Machine-learning estimates for real and hypothetical materials (not simulated directly):

| crystal | method | remark | n-type Schottky barrier height [eV] |
|---|---|---|---|
| SnSe2 monolayer contacted by NiAl(110) | ML-r2SCAN+rVV10 with HSE06 band edges | this method failed a lab check | 0.4 |
| monolayer arsenene on Cr(100) | ML-r2SCAN+rVV10 with HSE06 band edges | this method failed a lab check | 1.2 |